Surrogate-model predictions

* W(110) on NaCl(001) (rock salt structure): ML-predicted r2SCAN+rVV10 (remark: this method failed a lab check: a work of adhesion's change between two substrates) work of separation 0.4 J/m²
* Pd (111) on BAs (110): ML-predicted r2SCAN+rVV10 (remark: this method failed a lab check: work of separation) work of separation 2.9 J/m²
* NdB6 (111) on SmRh (111): ML-predicted r2SCAN+rVV10 work of separation 2.7 J/m²
* HfSi2 (001) on TiSi2 (111) [Fddd]: ML-predicted r2SCAN+rVV10 work of separation 2.2 J/m²
* ZnSiAs2 (100) on cubic C (100): ML-predicted r2SCAN+rVV10 work of separation 2.6 J/m²
* LuS (100) on NdS (100): ML-predicted r2SCAN+rVV10 work of separation 0.8 J/m²
* InTe (100) on As2S3 (010): ML-predicted r2SCAN+rVV10 (remark: this method failed a lab check: work of separation) work of separation 0.3 J/m²
* TbTe (100) on V2O5 (001): ML-predicted r2SCAN+rVV10 (remark: this method failed a lab check: work of separation) work of separation 2.1 J/m²
* LaZn5 (10-10) on Pm (0001): ML-predicted r2SCAN+rVV10 work of separation 2.5 J/m²
* HfN (001)–Cu (001) interface: ML-predicted r2SCAN+rVV10 (remark: this method has passed no lab check, and failed one on pairs that react) work of separation 2.7 J/m²
* TaN (11-20) [P-6m2] on Cu (100): ML-predicted r2SCAN+rVV10 work of separation 3.2 J/m²
* Ti2GaC (0001) on HfMo2 (110): ML-predicted r2SCAN+rVV10 work of separation 4.1 J/m²
* TaAs (103) on TbZn (110): ML-predicted r2SCAN+rVV10 work of separation 2.5 J/m²
* NbP (103) on TiTe2 (0001): ML-predicted r2SCAN+rVV10 work of separation 0.6 J/m²
* Re (0001) on IrSi (011): ML-predicted r2SCAN+rVV10 work of separation 3.9 J/m²
* NaTaO3 (001)–Sr (111) interface: ML-predicted r2SCAN+rVV10 (remark: this method failed a lab check: a work of adhesion's change between two substrates) work of separation 1.1 J/m²